ZrTa2C3 (Immm) by ML-DFT (r2SCAN) => ρ_0 × λ 9.7 ×10⁻¹⁶ Ω m²
V3Al (Immm) by ML-DFT (r2SCAN) => ρ_0 × λ 18.6 ×10⁻¹⁶ Ω m²
Ca6Ga2Al (Immm) by ML-DFT (r2SCAN) => ρ_0 × λ 35.5 ×10⁻¹⁶ Ω m²
MgScCrCo8Ir (Cmc2_1) by ML-DFT (r2SCAN) => ρ_0 × λ 15.9 ×10⁻¹⁶ Ω m²